At the ML-DFT (r2SCAN) level, Y₄SiSeBi₂ [P2/m] shows an elastic modulus c44 of 55.8 GPa. At the ML-r2SCAN+rVV10 level, C6H12CoNb8O8 [P-1] shows a Debye temperature TD of 434 K. At the ML-r2SCAN+rVV10 and r2SCAN level, ordered ZnGeSb₀.₅P₁.₅ [C2] shows an electron polaron binding energy of 3 meV. According to ML-r2SCAN shifted to the HSE06 gap, Ba₂Pb₂Cu₂TaO₈Br [P4/mmm] has a direct optical absorption onset E_onset at 1 μm⁻¹ of 2.59 eV. At the ML-r2SCAN+rVV10 level, B₁₈H₂₈N₂O₂ [P1̄] shows an elastic modulus c33 of 25 GPa. At the ML-r2SCAN+rVV10 level, RbCuPaSe₃ [Cmcm] shows a mh* (DOS) of 26.2 m_0. According to ML-DFT (r2SCAN), Pd₇InGe₂ [I4/mmm] has a reflectivity at 550 nm of 59.1 %. At the ML-DFT (r2SCAN) level, Sr₂Pt₇InP₃ [I4̄m2] shows an ε″ (interband, 1.25 eV) of 32.5. According to ML-r2SCAN+rVV10, the Sc₂C(0001)/KErTe₂(101̄4) interface has an interface dipole of 1.20 eV. At the ML-DFT (r2SCAN) level, Bi3InO6 [Cmc21] shows a predicted minimum vertical gap between the valence and conduction bands of 2.76 eV. At the ML-DFT (r2SCAN) level, Rh6In [R-3] shows an ε″ (interband, 1 eV) of 79. According to ML-DFT (r2SCAN), NiFe [P6₃mc] has a maximum plasma energy ħω_p of 6.72 eV. According to ML-DFT (r2SCAN), Ruddlesden–Popper SrTb₂Fe₂O₇ (at 300 K) has a κL of 3.27 W/m-K. According to ML-r2SCAN+rVV10, Pmmn TaNi3(001) on Fm-3m Pb(111), fit 2 has a junction contact potential of 1.20 eV. At the ML-DFT (r2SCAN) level, BaSrCu2S3 [P212121] shows a longitudinal sound velocity of 4.35 km/s. At the ML-r2SCAN+U level, Mg₂GaV₃O₁₁ [P1̄] shows a band gap pressure coefficient of 6 meV/GPa. At the ML-DFT (r2SCAN) level, Na14Ho13F53 [P1] shows a volume per atom of 12.7 A^3/atom. At the ML-r2SCAN+rVV10 level, Ca₃ScPS₃ [P4/mmm] shows a B/G of 1.39. At the ML-r2SCAN+SOC level, Rb₈I₃F₅ [R3̄m] shows a linear spin-splitting coefficient of the conduction band of 0.0000 eV Å. According to ML-r2SCAN+U, ThMoO4 [I41/amd] has an elastic modulus c66 of 48.4 GPa. At the ML-r2SCAN and HSE06 level, SrIrTeO₆ [P312] shows a reflectance R (hν < Eg) of 0.112. According to ML-DFT (r2SCAN), LaIrIn₄ [Cmcm] has a 700–1350 nm absorption cross section per volume of a sphere in water in the small-particle limit of 4.87 μm²/μm³. According to ML-r2SCAN+rVV10 and r2SCAN, W3Se2S4 [P2/m] has a ⟨ħω_LO⟩ of 35.2 meV. According to ML-DFT (r2SCAN), Zr6CdGeN10 [P1] has an electron effective mass along c of 1.01 m_0.